* non-crystalline Sb45S55 (at.%): ML-r2SCAN+rVV10 (remark: a learned potential made the glass) Young's modulus 19.9 GPa
* amorphous Fe56B37Mn7: ML-r²SCAN (remark: a learned potential made the glass; the modulus is about 15% above a fully relaxed glass's) Young's modulus 219 GPa
* non-crystalline Ga19Te12S69 (at.%): ML-r2SCAN+rVV10 (remark: a learned potential made the glass) Young's modulus 21.2 GPa
* a-Co57Ga10B33 (at.%): ML-r²SCAN (remark: a learned potential made the glass; the modulus is about 15% above a fully relaxed glass's) Young's modulus 193 GPa
* non-crystalline Al2O3-Y2O3-La2O3 (molar ratio 56:39:5): ML-r2SCAN+rVV10 (remark: a learned potential made the glass) Young's modulus 120 GPa
* a-Zr63Sn16Si21 (at.%): ML-r2SCAN+rVV10 (remark: a learned potential made the glass) Young's modulus 112 GPa
* non-crystalline ZnO–WO3–SiO2–SnO2 (46 mol% ZnO, 21 mol% WO3, 20 mol% SiO2, 13 mol% SnO2): ML-r2SCAN+rVV10 (remark: a learned potential made the glass) Young's modulus 72 GPa
* non-crystalline Ge12Te56Se17S15 (at.%): ML-r2SCAN+rVV10 (remark: a learned potential made the glass) Young's modulus 17.8 GPa
* non-crystalline La2O3–SiO2–HfO2 (68.1 mol% La2O3, 26.9 mol% SiO2, 5 mol% HfO2): ML-r2SCAN+rVV10 (remark: a learned potential made the glass) Young's modulus 80 GPa
* amorphous Nb45B37N18 at 2.093 g/cm³: ML-r2SCAN+rVV10 (remark: a learned potential made the glass) Young's modulus 234 GPa
* amorphous Fe77B12P11 oxide: ML-r2SCAN+rVV10 (remark: a learned potential made the glass) Young's modulus 80 GPa
* non-crystalline SiO2–B2O3–GeO2 (78.3 mol% SiO2, 8.7 mol% B2O3, 13 mol% GeO2): ML-r2SCAN+rVV10 (remark: a learned potential made the glass) Young's modulus 55 GPa